crystal & space group & theory & largest longitudinal e [C/m²] \\
\hline
Li₄Al₃Ge₃O₁₂Cl sodalite & - & ML-r2SCAN meta-GGA & 0.2 \\
tetragonal Zr₂TiPd₄As₄ & I4̄2m & ML-r2SCAN meta-GGA & 0.1 \\
orthorhombic SrO₃ & Aea2 & ML-r2SCAN meta-GGA & 0.6 \\
tetragonal Sr₄BiPTe & I4mm & ML-r2SCAN+rVV10 and r2SCAN & 0.3 \\
triclinic Lu₂Nb₂O₇ & P1 & ML-r2SCAN+U and HSE06 & 1.0 \\
trigonal NaHgBr₃ & P3₁21 & ML-r2SCAN+rVV10 and r2SCAN & 0.1 \\
monoclinic Au₂SnSe₃ & Cc & ML-r2SCAN+rVV10 and r2SCAN & 0.2 \\
hexagonal CsLi₆MgHgTe₅ & P6₃mc & ML-r2SCAN meta-GGA & 0.3 \\